Estimates, from a fitted model

Columns: ML-estimated band gap [eV]; ML-estimated Debye temperature Θ_D [K]; ML-estimated coefficient of thermal conductivity [W/(m K)]; ML-estimated volume per atom [Å³]
Ag₂.₉₅Sb₀.₉Ge₀.₁Se₄: 0.75, 150, 0.379, 25.8
Mo₀.₀₂Ge₀.₉₈S₂ (P6₃/mmc, hexagonal): 2.83, 220, 5.5, 24.4
Ba₂CuS₂Ag₂Se₂: 1.40, 210, 0.56, 24.0
In0.87Ga0.13N: 1.17, 400, 29.4, 14.83
Ag₀.₉₆Na₀.₀₄GaO₂: 2.77, 360, 5.1, 12.32
CsBi: 0.21, 99, 0.69, 47.6
Fe5IO7: 1.79, 380, 5.4, 12.97
AgGaSe₀.₀₂S₁.₉₈: 2.65, 250, 1.13, 21.4